The numbers that follow are not calculations or measurements: all are machine-learned estimates of what the specified method would give. Some random noise has been added.

Surrogate r2SCAN predicts the interfacial segregation energy (energy at the preferred interface site, taking the semiconductor interior as zero) for interstitial C at the buried interface of amorphous CaO-covered Si(100) (remark: an idealized interface; a learned potential made the glass) to be -0.9 eV.
In the case of the Ir(001)/lithium niobate-structured LiTaO3(10-10) boundary decorated with a sheet density of 1.1e15 Al atoms per cm² (remark: not checked against measurements), the relaxed work of separation (cost per unit area of detaching the film, with the impurity on the more favourable face) from surrogate r2SCAN is 1.2 J m⁻².
If you need the segregation energy (final minus initial energy as the dopant leaves the semiconductor interior for the best interface site) for one N atom in place of a host Si atom at the boundary between Si(110) and a film of Pb (fcc) (remark: an idealized interface), surrogate r2SCAN gives about -2.8 eV.
In the case of a pair made of a substitutional iron dopant and nickel in an interstitial position in Ge, the binding energy of the complex (positive = bound) for neutral pair from neutral constituents from surrogate HSE06 is 1.55 eV.
The entry for a complex of As-site H and In-site P (H_As–P_In) in CuAu-type In0.5Ga0.5As (an ordered alloy) records the surrogate HSE06 binding energy E_b for neutral pair from neutral constituents (isolated defects minus complex) as about 1.51 eV.
For W(110) on rock salt-structured ZrN(001) with C impurities at 6.0e14 cm⁻² between them (remark: this method has passed no lab check, and failed one on pairs that react), the surrogate r2SCAN+rVV10 work of separation (relaxed, with the impurity staying on whichever surface gives the lower energy) is 3.5 J m⁻².
Evaluating the trapping energy (energy released when the neutral cluster binds one more neutral interstitial) for a vacancy whose nearest neighbours include two As in Si-I with an interstitial Cl atom attached with surrogate HSE06 gives about 4.0 eV.
In the case of the vacancy-centred GeSn2V cluster in Si (remark: all defects neutral), the total cluster binding energy from surrogate HSE06 is 2.3 eV.
For a system consisting of the B_i–Nb_i center in C-type Sc2O3, the surrogate HSE06 binding energy (positive if they attract) (between neutral defects) is 1.0 eV.
For a system consisting of the Ti_i defect at the interface of Hf2Au on SiGe(110) (remark: an idealized interface), the surrogate r2SCAN segregation energy (final minus initial energy as the dopant leaves the semiconductor interior for the best interface site) is -3.3 eV.
Entry for N-terminated ε-Fe2N-structured Ta2N(-12-11) coated with Ni(111), with 12.7 atoms of S per square nanometre at the boundary (remark: this method has passed no lab check, and failed one on pairs that react): surrogate r2SCAN+rVV10 relaxed work of adhesion = about 2.3 J m⁻².
If surrogate HSE06 is used for interstitial Co next to interstitial Ta in anatase TiO2 (I41/amd), the resulting binding energy (positive if they attract) (between neutral defects) is 0.1 eV.
According to surrogate HSE06, the interstitial-to-cluster binding energy for Al at an interstitial site attached to a dopant-vacancy complex of composition Zn3V in elemental silicon (Si) (remark: all defects neutral) equals 3.16 eV.
Entry for Ge on W's site next to interstitial B in 2H-WS2 (P63/mmc): surrogate HSE06 binding energy of the complex (positive = bound) for neutral defects = about 3.80 eV.
With surrogate HSE06, the Eb (> 0 is attractive) for neutral defects for Ti on the Ga site paired with Se on the As site in GaAs is about 0.4 eV.
In the case of interstitial Cr at the interface of ErGa3 on Ge(100) (remark: an idealized interface), the interfacial segregation energy from surrogate r2SCAN is about -2.7 eV.
